crystal  space group  functional  elastic constant C66 [GPa]
Ta3Mn  P4/mmm  ML-r²SCAN  78.6
RbMgPO4  P21/c  ML-r²SCAN  20.4
Mn3Al  P4/mmm  ML-r²SCAN  99.2
Zn3NbPd4  I4/mmm  ML-r²SCAN  60.3
Hf2Co3Si  C2/m  ML-r²SCAN  100.4
BaHf2Sn2  P21/c  ML-r²SCAN  34.8
La2Cu4Mg5  Fmmm  ML-r²SCAN  28.9
Sc2MgPrC  P4/mmm  ML-r²SCAN  50.9
LaGdPb2F14  P1  ML-r²SCAN  23.2
Ca6Mg5Sn  Cmmm  ML-r²SCAN  3.9
NiY2Te4  Cm  ML-r2SCAN+rVV10  22.4
P4As3S  Pm  ML-r2SCAN+rVV10  25.9